Estimated by a model fitted to DFT

ML-predicted r2SCAN+rVV10 gives Pnma SnSe(100) on R-3m RbErO2(10-14) a work of separation of 0.49 J/m².

ML-predicted r2SCAN+rVV10 predicts that cubic SrTl (110) deposited on cubic Rb$_{2}$S (110) (remark: this method failed a lab check: work of separation) has a work of separation of 0.79 J/m².

ML-predicted r2SCAN+rVV10 gives L12 Ni$_{3}$Si (100) deposited on orthorhombic K$_{2}$PtS$_{2}$ (011) (remark: this method failed a lab check: work of separation) a work of separation of 1.36 J/m².

ML-predicted r2SCAN+rVV10 gives WC-type MoP (10-11) deposited on tetragonal Hf$_{2}$Si (101) a work of separation of 4.08 J/m².

ML-predicted r2SCAN+rVV10 gives Fm-3m CrN(100) on Fd-3m Ge(110) a work of separation of 0.98 J/m².

ML-predicted r2SCAN+rVV10 predicts that loellingite FeAs$_{2}$ (101) deposited on tetragonal ZnGa$_{2}$Te$_{4}$ (100) has a work of separation of 0.68 J/m².

ML-predicted r2SCAN+rVV10 predicts that hexagonal Ti (10-10) deposited on tetragonal CuAl$_{2}$ (211) has a work of separation of 3.73 J/m².

ML-predicted r2SCAN+rVV10 predicts that Fm-3m NaF(100) on Pnma CaTiO3(001) has a work of separation of 0.46 J/m².

ML-predicted r2SCAN+rVV10 gives Pnma Ir3Si4(100) on Pbcn Mo2C(101) a work of separation of 4.53 J/m².

ML-predicted r2SCAN+rVV10 predicts that trigonal Ti$_{3}$O (10-11) deposited on tetragonal ZnGeP$_{2}$ (110) (remark: this method failed a lab check: work of separation) has a work of separation of 3.21 J/m².

ML-predicted r2SCAN+rVV10 predicts that cubic ScNiBi (110) deposited on trigonal Te (10-10) has a work of separation of 1.41 J/m².

ML-predicted r2SCAN+rVV10 gives Re (0001) on a Ta-terminated ε-TaN-structured TaN (0001) substrate (remark: this method has passed no lab check, and failed one on pairs that react) a work of separation of 6.02 J/m².